Surrogate-model predictions

monoclinic Ta₆S(100)/cubic GaP(110) interface; estimated r²SCAN+rVV10 (remark: this method failed a lab check: work of separation); work of separation W_sep 2.3 J m-2
YTaO₄(010) (M′-fergusonite structure) covered by CuAu(101); estimated r²SCAN+rVV10 (remark: this method failed a lab check: a work of adhesion's change between two substrates); work of separation W_sep 0.7 J m-2
hexagonal CrSi₂(101̄0)/cubic CaSe(100) interface; estimated r²SCAN+rVV10; work of separation W_sep 1.3 J m-2
cubic TaC(100)/cubic TbHg(110) interface; estimated r²SCAN+rVV10; work of separation W_sep 2.2 J m-2
Cd(0001) on YB6(111) (calcium hexaboride structure); estimated r²SCAN+rVV10 (remark: this method has passed no lab check, and failed one on pairs that react); work of separation W_sep 0.9 J m-2
rhombohedral Ba₃Nb₂O₈(011̄2)/perovskite LaLuO₃(001) interface; estimated r²SCAN+rVV10; work of separation W_sep 1.4 J m-2
Pnma YCuS2(100) on Fd-3m Ge(100); estimated r²SCAN+rVV10; work of separation W_sep 0.9 J m-2
B1 KI(100)/rhombohedral CaCN₂(011̄2) interface; estimated r²SCAN+rVV10; work of separation W_sep 0.3 J m-2
ZrSi2-type HfGe₂(010)/C49 ZrSi₂(001) interface; estimated r²SCAN+rVV10; work of separation W_sep 2.6 J m-2
cubic BP(110)/antiperovskite Na₃OCl(110) interface; estimated r²SCAN+rVV10; work of separation W_sep 0.6 J m-2
C2/m Pt3Si(10-1) on Pm-3m ZrRh3(110); estimated r²SCAN+rVV10; work of separation W_sep 4.7 J m-2
cubic Ir(111)/rutile RuO₂(101) interface; estimated r²SCAN+rVV10; work of separation W_sep 2.6 J m-2
fcc Cu(100)/anti-PbCl2-type Cs₂S(100) interface; estimated r²SCAN+rVV10 (remark: this method failed a lab check: work of separation); work of separation W_sep 0.5 J m-2
rhombohedral AlF₃(011̄2)/tetragonal Zr₃GeO₈(001) interface; estimated r²SCAN+rVV10; work of separation W_sep 1.4 J m-2
cubic Rb₂Te(111)/rhombohedral Ba₂BiSbO₆(101̄1) interface; estimated r²SCAN+rVV10; work of separation W_sep 0.8 J m-2
bcc Na(110)/rhombohedral Pt₃Te₄(0001) interface; estimated r²SCAN+rVV10; work of separation W_sep 1 J m-2
cubic SrTl(110)/tetragonal Cu₂CdSnS₄(103) interface; estimated r²SCAN+rVV10 (remark: this method failed a lab check: work of separation); work of separation W_sep 1.5 J m-2
LaScO₃(010) (orthorhombic perovskite structure) covered by Al(111); estimated r²SCAN+rVV10 (remark: this method failed a lab check: a work of adhesion's change between two substrates); work of separation W_sep 1.4 J m-2
cubic Ni₃Ge(100)/α-Pt₂Si(101) interface; estimated r²SCAN+rVV10; work of separation W_sep 3.8 J m-2
tetragonal Zr₃Te(100)/cubic KMnF₃(100) interface; estimated r²SCAN+rVV10 (remark: this method failed a lab check: work of separation); work of separation W_sep 2.2 J m-2
trigonal PtSe₂(0001)/orthorhombic AlInN₂(110) [wurtzite (10-10)] interface; estimated r²SCAN+rVV10 (remark: this method failed a lab check: work of separation); work of separation W_sep 0.6 J m-2
PbFCl-type CaHBr(001)/tetragonal Cu₂S(101) interface; estimated r²SCAN+rVV10; work of separation W_sep 0.3 J m-2
anti-ThCr2Si2-type Gd₂BiO₂(001)/tetragonal Cu₂ZnGeSe₄(101) interface; estimated r²SCAN+rVV10 (remark: this method failed a lab check: work of separation); work of separation W_sep 2.6 J m-2
tetragonal Bi₂OS₂(001)/β-In₂S₃(001) interface; estimated r²SCAN+rVV10; work of separation W_sep 0.6 J m-2